Surrogate-model predictions for real and hypothetical materials (not simulated directly).

formula	method	remark	predicted gap with tail states [eV]
amorphous La-Si-O-N (cation ratio La:Si = 63:37, N/(N+O) = 0.4)	ML-HSE06	a learned potential made the glass	3.70